Formula & Symmetry & Case & Method & Remark & Result \\
\hline
LiB$_3$O$_5$ (100) [Pna2$_1$]/Ta$_3$N$_5$ (001) [Cmcm] stack & - & - & ML-r²SCAN+rVV10 with HSE06 band edges & - & valence band step from Ta$_3$N$_5$ to LiB$_3$O$_5$ -3.09 eV \\
HfZr$_3$ScAl (10$\bar{1}$) & P2/m & - & ML-r2SCAN meta-GGA & - & surface energy γ 1.72 J/m² \\
Sc3MnS6 & Cmc21 & - & ML-r2SCAN meta-GGA & - & estimated E$_g$ 0.03 eV \\
MgO & P-6m2 & (10-11) surface & ML-r2SCAN meta-GGA & - & CO adsorption energy using the regularized-restored SCAN (r²SCAN) functional -1.17 eV \\
BaHoAuTe3 & Cmcm & - & ML-r²SCAN+rVV10 & without LO-TO splitting & highest-frequency Γ mode without LO–TO splitting 144 cm-1 \\
Y$_2$Si$_2$O$_7$ (0001) & R$\bar{3}$ & - & ML-r2SCAN meta-GGA & - & surface energy γ 1.24 J/m² \\
non-crystalline Si$_{22.1}$Al$_{9.6}$B$_{3.9}$O$_{64.4}$ & - & - & ML-r²SCAN+rVV10 & a learned potential made the glass & energy of formation from the elements -2.95 eV/atom \\
Os (0001) deposited on NaF (001) (rock salt structure) & - & - & ML-r²SCAN+rVV10 with HSE06 band edges & - & Φ$_{Bn}$ 4.84 eV \\
BaYCuTe$_3$ & Cmcm & point defect Cr$_{\mathrm{Cu}}$ & ML-HSE06 hybrid DFT & further charges may be stable & (1+/0) donor level above the valence band 0.37 eV \\
Sr$_4$TiIr$_2$O$_{10}$ (10$\bar{1}$) & P2$_1$/m & - & ML-r2SCAN meta-GGA & - & H$_2$O adsorption energy using the regularized-restored SCAN (r²SCAN) functional -1.23 eV \\
CaIn$_2$S$_4$ (10$\bar{1}$4) & R$\bar{3}$m & - & ML-RPBE & - & RPBE-calculated hydrogen adsorption energy ΔE_H* 0.65 eV \\
Ge$_{0.1875}$Si$_{0.8125}$/Ge$_{0.0625}$Si$_{0.9375}$ heterostructure, (001) orientation, at the in-plane lattice constant of Ge & - & - & ML-HSE06+SOC & this method failed a lab check & conduction band step from Si$_{0.8125}$Ge$_{0.1875}$ to Si$_{0.9375}$Ge$_{0.0625}$ -0.10 eV \\